Provenance: each value below was estimated by a machine-learned model emulating the named method, and none was calculated or measured. Some random noise has been added.

Evaluating the pair binding energy for a defect pair in CdTe (F-43m) with an interstitial Ru atom next to one F atom in an interstitial position (remark: all defects neutral) with ML-predicted HSE06 gives 1.56 eV.
We report the ML-predicted r2SCAN relaxed film-substrate work of separation for Al2O3(100) (β-gallia structure) covered first with Cl at a coverage of 0.56 ML and then with Ta(110) (remark: not checked against measurements) as 0.1 J/m².
At the ML-predicted HSE06 level, the binding energy (neutral pair relative to its separate neutral parts, positive if bound) for N at an interstitial site and one La atom in place of a host Ge atom side by side in SiGe, ordered as zinc blende (the real alloy is random) is 2.4 eV.
Estimated neutral-interstitial binding energy for Li at an interstitial site held at a monovacancy with four N substituted in its first shell in silicon (ML-predicted HSE06): about 1.4 eV.
As for SnO with a single Mo atom replacing Sn sitting right next to the Br-on-O substitution, the defect binding energy (pair and separate parts all uncharged, positive means bound) with ML-predicted HSE06 comes out at about 1.2 eV.
At the ML-predicted HSE06 level, the total binding energy (neutral cluster relative to all its separate neutral parts, positive if bound) for a single SbGa2V defect in germanium is 2.6 eV.
Within ML-predicted r2SCAN, the bulk-to-interface segregation energy for an interface between V5Si3 (relaxed from COD 1539602) and SiGe(110) containing one vanadium atom in an interstitial position (remark: an idealized interface) comes to -2.6 eV.
The segregation energy (energy change on moving the dopant from inside the semiconductor to its most stable interface site) that ML-predicted r2SCAN assigns to the Ge-on-Si substitution sitting between the Ti3Rh5 film and the Si(111) surface (remark: an idealized interface) is 0.24 eV.
Evaluating the best-site segregation energy for Sn at a site normally held by Si at the NiGe/SiGe(001) interface (remark: an idealized interface) with ML-predicted r2SCAN gives -0.1 eV.
Checked the ML-predicted HSE06 binding energy for Ba occupying one Zr site in the first coordination shell of Pd at a site normally held by Zr in Hf0.5Zr0.5O2 in hafnia's polar orthorhombic form, with Hf and Zr in alternate (001) planes (remark: all defects neutral) and got about 0.97 eV.
